Learned estimates of DFT results for known or invented materials

formula  symmetry  system  theory  remark  result
interface of In0.25Al0.25Ga0.5As with InAs1−xPx (x = 0.8125) (substrate: InP(001))  -  -  ML-HSE06 with spin–orbit coupling  this method failed a lab check  conduction-band offset (InAs0.1875P0.8125 minus In0.25Al0.25Ga0.5As) -0.14 eV
K2PuTl3Ge3O10  F-43m  -  ML-hybrid DFT (HSE06)  -  estimated energy band gap 2.59 eV
Sr2Pd3Au4  Fmmm  (111) surface  ML-DFT (r2SCAN)  -  electron work function 3.64 eV
PaSbO5  #51  -  ML-DFT (r2SCAN)  -  E_f -2.64 eV atom⁻¹
KNa3TcO5  C2/m  -  ML-r2SCANh  -  E_f -1.75 eV atom⁻¹
GeSeS glass (atomic ratio Ge:Se:S = 38:22:40)  -  -  ML-r2SCAN+rVV10  a learned potential made the glass  ΔE_form -0.24 eV atom⁻¹
SrO (100)/NaYS2 (0001)  -  -  ML-r2SCAN+rVV10 with HSE06 band edges  -  valence-band offset (SrO minus NaYS2) -0.24 eV
SrHfWO6  P-31c  temperature: 300  ML-DFT (r2SCAN)  -  Tr(κL)/3 of the isotopically pure material at 300 K (BTE, r2SCAN functional) 3.5 W/m-K
Ca3Si4Pd2O15  #2  -  ML-r2SCAN+rVV10  -  E_f -2.56 eV atom⁻¹
Y3HgTe (010) surface  #62  -  ML-DFT (r2SCAN)  -  surface energy per unit area 0.91 J m⁻²
Si3Ge (112) [diamond structure (110)]/cubic GaN (110)  -  -  ML-r2SCAN+rVV10 with HSE06 band edges  -  valence-band offset (Si3Ge minus GaN) 2.14 eV
Hg0.0625Zn0.9375Se/Al0.6875Ga0.3125As on GaAs(001)  -  -  ML-HSE06 with spin–orbit coupling  this method failed a lab check  conduction-band offset (Al0.6875Ga0.3125As minus Hg0.0625Zn0.9375Se) 0.41 eV
SrMgVF6  #2  at 300 K  ML-r2SCAN+U  -  phonon thermal conductivity of the isotopically pure crystal 2.81 W/m-K
GeS glass (atomic ratio Ge:S = 24:76)  -  -  ML-r2SCAN+rVV10  a learned potential made the glass  density ρ 2.47 g/cm³
BaSrCa2Ni  #123  interchange of one Ca atom and one Ba atom, charge: 0  ML-DFT (r2SCAN)  -  swap energy ΔE_swap for two nearby atoms 0.18 eV
Rb2WO4  #12  -  ML-DFT (r2SCAN)  -  E_f -2.35 eV atom⁻¹